amorphous Si33Ba28Al20B19 oxide / ML-r2SCAN+rVV10 (remark: a learned potential made the glass) / Young's modulus E: 51.8 GPa
amorphous 28.2Nb2O5–52.6HfO2–19.2ZrO2 (mol%) / ML-r2SCAN+rVV10 (remark: a learned potential made the glass) / Young's modulus E: 108 GPa
amorphous 78TiO2–22Al2O3 (mol%) / ML-r2SCAN+rVV10 (remark: a learned potential made the glass) / Young's modulus E: 138 GPa
amorphous 52.9HfO2–17.6In2O3–15.3SiO2–14.1TiO2 (mol%) / ML-r2SCAN+rVV10 (remark: a learned potential made the glass) / Young's modulus E: 120 GPa
amorphous Bi71Ba29 oxide / ML-r2SCAN+rVV10 (remark: a learned potential made the glass) / Young's modulus E: 33.7 GPa
a-B0.63Ca0.37O0.908N0.271 / ML-r2SCAN+rVV10 (remark: a learned potential made the glass) / Young's modulus E: 64 GPa
amorphous 41.1HfO2–16.6La2O3–15.9Al2O3–26.5SiO2 (mol%) / ML-r2SCAN+rVV10 (remark: a learned potential made the glass) / Young's modulus E: 104 GPa
amorphous Si65Al35 oxynitride with 95% N / ML-r2SCAN+rVV10 (remark: a learned potential made the glass) / Young's modulus E: 246 GPa
amorphous Zr87Y7Ge6 oxide / ML-r2SCAN+rVV10 (remark: a learned potential made the glass) / Young's modulus E: 136 GPa
a-C38N23Si39 (ρ = 3.053 g/cm³) / ML-r2SCAN+rVV10 (remark: a learned potential made the glass) / Young's modulus E: 303 GPa
amorphous In65W35 oxide / ML-r2SCAN+rVV10 (remark: a learned potential made the glass) / Young's modulus E: 75 GPa
amorphous 50.4Y2O3–28.6HfO2–21.1BaO (mol%) / ML-r2SCAN+rVV10 (remark: a learned potential made the glass) / Young's modulus E: 98 GPa
amorphous W80Hf12B8 / ML-r2SCAN (remark: a learned potential made the glass; the modulus is about 15% above a fully relaxed glass's) / Young's modulus E: 206 GPa
amorphous 51.9SiO2–25.2P2O5–23Li2O (mol%) / ML-r2SCAN+rVV10 (remark: a learned potential made the glass) / Young's modulus E: 56 GPa
amorphous 57SiO2–43HfO2 (mol%) / ML-r2SCAN+rVV10 (remark: a learned potential made the glass) / Young's modulus E: 83 GPa
a-B58N42 (ρ = 2.607 g/cm³) / ML-r2SCAN+rVV10 (remark: a learned potential made the glass) / Young's modulus E: 321 GPa
Hf–Al–Zr–Si–O–N glass (20.1 at.% Hf, 10.6 at.% Al, 6.7 at.% Zr, 2 at.% Si, 35.2 at.% O and 25.5 at.% N) / ML-r2SCAN+rVV10 (remark: a learned potential made the glass) / Young's modulus E: 161 GPa
amorphous Si56C44 at 2.454 g/cm³ / ML-r2SCAN+rVV10 (remark: a learned potential made the glass) / Young's modulus E: 191 GPa
a-C36N22Si42 (ρ = 3.194 g/cm³) / ML-r2SCAN+rVV10 (remark: a learned potential made the glass) / Young's modulus E: 326 GPa
amorphous 49.3Ga2O3–28.4ZnO–11.9SiO2–10.4HfO2 (mol%) / ML-r2SCAN+rVV10 (remark: a learned potential made the glass) / Young's modulus E: 107 GPa
a-Zr0.69Y0.31O1.411N0.289 / ML-r2SCAN+rVV10 (remark: a learned potential made the glass) / Young's modulus E: 132 GPa
a-Ca0.55Ti0.45O0.834N0.411 / ML-r2SCAN+rVV10 (remark: a learned potential made the glass) / Young's modulus E: 93 GPa
a-Si38C18H24N20 (ρ = 2.413 g/cm³) / ML-r2SCAN+rVV10 (remark: a learned potential made the glass) / Young's modulus E: 166 GPa
amorphous Sb52La33Al15 oxynitride with 45% N / ML-r2SCAN+rVV10 (remark: a learned potential made the glass) / Young's modulus E: 72 GPa